ML estimates for real and hypothetical materials:

ML-r2SCAN+rVV10 gives BiIn2ITe4 (No. 10) (remark: without LO-TO splitting) a top zone-centre optical mode of 148 cm^-1.
ML-r2SCAN+rVV10 gives BiMnSb2I (No. 12) (remark: without LO-TO splitting) a top zone-centre optical mode of 196 cm^-1.
ML-r2SCAN meta-GGA gives Na2B2S5 (No. 5) (remark: without LO-TO splitting) a top zone-centre optical mode of 905 cm^-1.
ML-r2SCAN meta-GGA predicts that GaRh2BiO6 (R3) (remark: without LO-TO splitting) has a top zone-centre optical mode of 622 cm^-1.
ML-r2SCAN meta-GGA predicts that KCaBe2(BO3)2F (No. 176) (remark: without LO-TO splitting) has a top zone-centre optical mode of 1368 cm^-1.
ML-r2SCAN meta-GGA gives Ag2PdSiSeS3 (No. 8) (remark: without LO-TO splitting) a top zone-centre optical mode of 513 cm^-1.
ML-r2SCAN+U gives YCrWO6 (No. 33) (remark: without LO-TO splitting) a top zone-centre optical mode of 868 cm^-1.
ML-r2SCAN+rVV10 gives GaSi3Sb (No. 9) (remark: without LO-TO splitting) a top zone-centre optical mode of 469 cm^-1.
ML-r2SCAN+rVV10 predicts that Cs2HfTe3 (No. 11) (remark: without LO-TO splitting) has a top zone-centre optical mode of 185 cm^-1.
ML-r2SCAN meta-GGA predicts that Ba5Ca3Ge4 (No. 6) (remark: without LO-TO splitting) has a top zone-centre optical mode of 187 cm^-1.
ML-r2SCANh gives CsAg2VSe3S (No. 1) (remark: without LO-TO splitting) a top zone-centre optical mode of 439 cm^-1.
ML-r2SCAN meta-GGA predicts that C10H20CuN2O6 (No. 14) (remark: without LO-TO splitting) has a top zone-centre optical mode of 3415 cm^-1.
ML-r2SCAN+U predicts that FeAlF6 (R-3) (remark: without LO-TO splitting) has a top zone-centre optical mode of 666 cm^-1.
ML-r2SCAN meta-GGA predicts that CaMgGaSiAs (No. 156) (remark: without LO-TO splitting) has a top zone-centre optical mode of 335 cm^-1.
ML-r2SCAN+U predicts that Mn8CrPbO11 (No. 9) (remark: without LO-TO splitting) has a top zone-centre optical mode of 627 cm^-1.
ML-r2SCAN+U gives yttrium chromite (No. 12) (remark: without LO-TO splitting) a top zone-centre optical mode of 707 cm^-1.
ML-r2SCAN meta-GGA gives Ta2SbO7 (No. 33) (remark: without LO-TO splitting) a top zone-centre optical mode of 957 cm^-1.
ML-r2SCAN meta-GGA gives Na4Ca2MgSi2N6 (No. 12) (remark: without LO-TO splitting) a top zone-centre optical mode of 849 cm^-1.
ML-r2SCAN meta-GGA gives SrAg6Ge2 (No. 123) (remark: without LO-TO splitting) a top zone-centre optical mode of 203 cm^-1.
ML-r2SCAN meta-GGA gives CaAl4Te3S4 (No. 160) (remark: without LO-TO splitting) a top zone-centre optical mode of 504 cm^-1.
ML-r2SCAN meta-GGA predicts that Li2PtAl (No. 216) (remark: without LO-TO splitting) has a top zone-centre optical mode of 459 cm^-1.
ML-r2SCAN meta-GGA predicts that TiV8Mo2W21 (No. 12) (remark: without LO-TO splitting) has a top zone-centre optical mode of 323 cm^-1.
ML-r2SCAN meta-GGA predicts that La3MnInS7 (No. 173) (remark: without LO-TO splitting) has a top zone-centre optical mode of 358 cm^-1.
ML-r2SCANh predicts that CaHgSi2P4 (No. 82) (remark: without LO-TO splitting) has a top zone-centre optical mode of 496 cm^-1.
ML-r2SCAN meta-GGA predicts that Mg2CdS3 (No. 36) (remark: without LO-TO splitting) has a top zone-centre optical mode of 350 cm^-1.
ML-r2SCAN meta-GGA gives CrGe2 (P6222) (remark: without LO-TO splitting) a top zone-centre optical mode of 272 cm^-1.
ML-r2SCAN+rVV10 predicts that HfZr2Ti3S12 (No. 10) (remark: without LO-TO splitting) has a top zone-centre optical mode of 377 cm^-1.
ML-r2SCAN meta-GGA predicts that Pd2Sn3 (No. 194) (remark: without LO-TO splitting) has a top zone-centre optical mode of 182 cm^-1.
ML-HSEsol gives BaAc3AlSi3Se13 (No. 62) (remark: without LO-TO splitting) a top zone-centre optical mode of 491 cm^-1.
ML-r2SCAN meta-GGA predicts that InAl3Sb4 (I-42m) (remark: without LO-TO splitting) has a top zone-centre optical mode of 324 cm^-1.
ML-r2SCAN meta-GGA gives Mg4TaNbGa2O12 (No. 146) (remark: without LO-TO splitting) a top zone-centre optical mode of 811 cm^-1.
ML-HSE06 hybrid DFT predicts that Sn3TiNb4O12N4 (P1) (remark: without LO-TO splitting) has a top zone-centre optical mode of 926 cm^-1.